Estimated by a model fitted to DFT

When the hexagonal Dy(0001)/orthorhombic GdGaO3(001) interface is calculated with surrogate r2SCAN+rVV10 (remark: this method failed a lab check: work of separation), the interface separation energy is 2.34 J/m^2.
We ran surrogate r2SCAN+rVV10 on Fm-3m Th(100) on R-3 ZnTiO3(10-14) (remark: this method failed a lab check: work of separation) and found that its interface separation energy is 2.25 J/m^2.
We ran surrogate r2SCAN+rVV10 on F-43m ZnTe(110) on F-43m ScNiBi(100) and found that its interface separation energy is 0.91 J/m^2.
When the cubic ScAl3(100)/tetragonal Ta2B(101) interface is calculated with surrogate r2SCAN+rVV10, the interface separation energy is 4.05 J/m^2.
We ran surrogate r2SCAN+rVV10 on the tetragonal Ta2Si(112)/tetragonal KInTe2(100) interface (remark: this method failed a lab check: work of separation) and found that its interface separation energy is 1.6 J/m^2.
We ran surrogate r2SCAN+rVV10 on the orthorhombic CaSnO3(010)/trigonal SrZn2P2(10-11) interface and found that its interface separation energy is 1.34 J/m^2.
When the hexagonal AlB2(10-11)/cubic LaSn3(110) interface is calculated with surrogate r2SCAN+rVV10, the interface separation energy is 1.45 J/m^2.
We ran surrogate r2SCAN+rVV10 on the cubic TaN(100)/rhombohedral Bi(0001) interface and found that its interface separation energy is 0.91 J/m^2.